Approximate values from a learned model:

Formula  Symmetry  Theory  Result
Mn3Pd13Sb16  P2/m  ML-DFT-r2SCAN  shear modulus 30.5 GPa
Cd₅Hg₃Bi₄Te₆Se₈  P3̄m1  ML-r2SCAN+rVV10  ΔEf -0.40 eV/atom